# Machine-learning estimates for known or invented materials (not simulated directly)

Calculations on the interface of Si1−xGex (x = 0.3125) with AlAs1−xPx (x = 0.75), coherently strained to (001)-oriented Si0.5Ge0.5 with ML-HSE06+SOC (remark: this method failed a lab check) yield a CBM of AlAs0.25P0.75 relative to Si0.6875Ge0.3125 of 0.0 eV.
With ML-HSE06+SOC, we obtain for the interface of In0.25Al0.3125Ga0.4375As with InxAl1−xAs (x = 0.25), coherently strained to (001)-oriented In0.25Al0.75As (remark: this method failed a lab check) a CBM of In0.25Al0.75As relative to In0.25Al0.3125Ga0.4375As of 0.3 eV.
With ML-HSE06+SOC, we obtain for In0.1875Ga0.8125As0.0625Sb0.9375/AlAs on GaSb(001) (remark: this method failed a lab check) a CBM of AlAs relative to In0.1875Ga0.8125As0.0625Sb0.9375 of 0.0 eV.
Calculations on the interface of Si1−xGex (x = 0.3125) with Si1−xGex (x = 0.875), coherently strained to (001)-oriented Si0.75Ge0.25 with ML-HSE06+SOC (remark: this method failed a lab check) yield a CBM of Si0.125Ge0.875 relative to Si0.6875Ge0.3125 of 0.2 eV.
With ML-HSE06+SOC, we obtain for the interface of ZnxCd1−xSe (x = 0.5) with In0.5Al0.3125Ga0.1875As, coherently strained to (001)-oriented GaAs (remark: this method failed a lab check) a CBM of In0.5Al0.3125Ga0.1875As relative to Zn0.5Cd0.5Se of 0.2 eV.
Calculations on the interface of InxAl1−xAs (x = 0.25) with Si, coherently strained to (001)-oriented GaAs with ML-HSE06+SOC (remark: this method failed a lab check) yield a CBM of Si relative to In0.25Al0.75As of -0.7 eV.
With ML-HSE06+SOC, we obtain for Si0.875Sn0.125/In0.1875Al0.5625Ga0.25As on AlAs(001) (remark: this method failed a lab check) a CBM of In0.1875Al0.5625Ga0.25As relative to Si0.875Sn0.125 of 0.6 eV.
Calculations on the interface of AlxGa1−xSb (x = 0.4375) with Hg0.0625Zn0.9375S0.125Te0.875, coherently strained to (001)-oriented In0.81Al0.19As with ML-HSE06+SOC (remark: this method failed a lab check) yield a CBM of Hg0.0625Zn0.9375S0.125Te0.875 relative to Al0.4375Ga0.5625Sb of -0.1 eV.